Machine-learning estimates, not calculations

When F on N's site next to a vacancy of N in α-GaN is calculated with ML-HSE06 (remark: shallow levels aren't counted), the transition level below conduction band (0/-1) is 0.05 eV. We ran ML-predicted HSE06 on the 1NN complex of the Sr-on-Al substitution with the O_i defect in theta-Al2O3 and found that its binding energy for Sr_Al(0) + O_i(+1) → Sr_Al–O_i(+1) is 1.4 eV. When a complex of Cl replacing a C atom and a Pt atom occupying a Si site in 3C-SiC is calculated with surrogate HSE06, the binding energy (positive if they attract) (Cl_C(+1) + Pt_Si(-1) → Cl_C–Pt_Si(0)) is 3.02 eV. When a complex of fluorine on the oxygen site and a tin atom occupying an yttrium site in cubic Y2O3 in Ia-3 is calculated with ML-HSE06, the pair binding energy (F_O(-1) + Sn_Y(-3) → F_O–Sn_Y(-4)) is 0.71 eV. We ran ML-predicted HSE06 on the 1NN complex of W at a site normally held by Ga with an extra Mn atom between lattice sites in beta-Ga2O3 in C2/m and found that its equilibrium binding energy at the host's own trapped hole's level is -3.04 eV. When Ba on the Co site paired with a Co vacancy in fluorite-type CoSi2 is calculated with ML-predicted r2SCAN, the energy barrier for diffusion (excluding formation) is 3.12 eV. We ran ML-estimated HSE06 on the 1NN complex of the Si_O substitutional defect with Nb occupying one In site in c-In2O3 (remark: shallow levels aren't counted) and found that its CBM-referenced depth of ε(+8/+6) is 1.66 eV. When the P_O-Zn_Si complex in quartz (SiO2) in P3221 is calculated with ML-predicted HSE06, the neutral complex dissociation energy is 5.39 eV. We ran ML-predicted HSE06 on the nearest-neighbour pair of the H_i defect and one La atom in place of a host B atom in bulk hexagonal BN and found that its binding energy for E_F pinned at the conduction band's bottom is 0.83 eV. We ran ML-estimated HSE06 on Ge on W's site next to N on S's site in 2H-WS2 in P63/mmc and found that its pair binding energy at total charge -3 is -1.04 eV. When a tin atom occupying a gallium site paired with a copper interstitial in zinc-blende GaP is calculated with ML-predicted HSE06, the reaction energy gain for Sn_Ga(+1) + Cu_i(+1) → Sn_Ga–Cu_i(+2) is -0.33 eV. We ran ML-estimated HSE06 on interstitial Mn diffusion in MgO in Fm-3m (rock-salt, charge +3) and found that its activation energy for migration is 0.95 eV. We ran ML-HSE06 on Fe replacing a Hf atom paired with interstitial Cu in HfZrO4 in Pc (an ordered alloy) and found that its pair binding energy at total charge +2 is 0.71 eV. We ran estimated HSE06 on an empty As lattice site adjacent to one K atom in place of a host In atom in In0.5Ga0.5As, with In and Ga in alternate (001) planes (the real alloy is mostly random) and found that its charge-conserving binding energy for K_In(0) + v_As(+1) → K_In–v_As(+1) is 1.2 eV. When silver replacing a silicon atom next to rhenium at a zirconium site in zircon (ZrSiO4) is calculated with ML-estimated HSE06 (remark: shallow levels aren't counted), the ε(-2/-3) − E_V is 4.96 eV. We ran estimated HSE06 on a nitrogen vacancy paired with a beryllium interstitial in β-Si3N4 and found that its binding energy for all-neutral constituents is 3.47 eV.